According to ML-RPBE, the (100) surface of HfTa5N4 in C2/m has a N adsorption energy (RPBE) of -2.59 eV. At the ML-DFT (r2SCAN) level, (Be,Pb)Ox-inserted amorphous SiO₂/HfO₂ (inserted cations: 50% Be, 50% Pb) (remark: a learned potential made the glass; this method failed a lab check; the HfO2 is largely crystalline) shows a threshold-voltage change (ΔVTH) of -0.541 V. At the ML-r2SCAN+rVV10 on a learned potential's paths level, silicon diffusion via vacancies in Be₁₃Si₂P₆ in I2₁3, No. 199 (ion charge: 3, path: the easiest) shows a migration barrier Em of 1.73 eV. At the ML-DFT (r2SCAN) level, a neutral Fe vacancy in VFe14Si in Cmmm (Fe-rich) shows a ΔEf of 1.70 eV. According to ML-DFT (r2SCAN), Y₄Lu₄Sc₂Ti₂C₉ in I4̄m2, No. 119 has a plasma energy ħω_p of 1.61 eV. At the ML-DFT (r2SCAN) level, Ca₃Ga₂P₄ in Pnnm, No. 58 (remark: without LO-TO splitting) shows a top zone-centre optical mode of 358 1/cm. According to ML-DFT (r2SCAN), the (010) surface of Cs2SrZnSb2 in Pmc21 has an E_vac − E_VBM of 1.58 eV. According to ML-r2SCAN+rVV10, melt-quenched amorphous Si₀.₈₈Al₀.₁₂O₁.₃₆₃N₀.₃₈₅ (remark: a learned potential made the glass) has an elastic modulus (E) of 107 GPa. According to ML-r2SCAN with HSE06 band edges, ZrVSi on Si(001) (remark: this method failed a lab check) has a Schottky barrier height for electrons of 0.30 eV. At the ML-hybrid DFT (HSE06) level, Mg₅Er₂Gd₂ZrO₁₃ in P6₃/mmc, No. 194 shows an optical dielectric constant of 3.35. According to ML-hybrid DFT (HSE06), MgHgY4Se8 in R3m has a predicted electronic band gap of 1.63 eV. At the ML-r2SCAN with HSE06's shift level, amorphous Sb47Ga9Zr44 (remark: a learned potential made the glass; this method failed a lab check) shows a predicted Tauc band gap of 1.98 eV. According to ML-r2SCAN+rVV10, the ZnF₂(100)–Zn(0001) interface (remark: this method failed a lab check) has a work of separation of 0.31 J/m^2. According to ML-HSE06 on a learned potential's paths, Ag migration by the vacancy mechanism in Ag2CdSiTe4 in Pmn21 (charge: 1, path: the easiest) has a migration barrier Em of 0.56 eV. According to ML-r2SCAN+rVV10 with HSE06 band edges, a Fm3̄m Na₂O(111)/P6₃/mmc BN(0001) junction has a valence band lineup (film measured from the substrate) of 2.64 eV. According to ML-r2SCAN+rVV10, the B-terminated ScB₂(0001)–Os(0001) interface (remark: this method failed a lab check) has a work of separation of 5.74 J/m^2. At the ML-r2SCAN+rVV10 level, NaCdCuSi7As10 in P4/mmm (remark: without LO-TO splitting) shows a top zone-centre optical mode of 446 1/cm. At the ML-r2SCAN, without spin-orbit coupling, over all directions level, YGaO₃ in R3̄, No. 148 shows an effective mass of electrons of 0.40 m_e. At the ML-r2SCAN+rVV10 level, TaV₂Ag₃Se₅S₂ in P1, No. 1 (remark: without LO-TO splitting) shows a top zone-centre optical mode of 403 1/cm. According to an ML model of the study of adsorption in HSE06 (starting from r2SCAN's structures), Hf₄Zn₃Ga (0 1 2) in Pmm2, No. 25 has a DFT-HSE06 adsorption energy of atomic oxygen of -2.79 eV. According to ML-r2SCAN+rVV10, Ba₅CaIn₆SnTe₁₂S₄ in P2/m, No. 10 has a shear modulus of elasticity of 17.6 GPa. At the ML-r2SCAN+rVV10 with HSE06 band edges level, a scandium-on-zirconium substitution in ZrSnF₆ in P2/c, No. 13 (remark: further charges may be stable) shows a transition level ε(0/-1) measured from the VBM of 1.38 eV. At the ML-DFT (r2SCAN) level, Sc6Ag7Hf16 in Fm-3m shows a plasma energy ħω_p of 1.76 eV. According to ML-r2SCAN+D3, melt-quenched amorphous Ge₃₈Sb₈Se₂₇Si₂₇ (remark: a learned potential made the glass) has an energy of formation (E_form) of -0.07 eV per atom.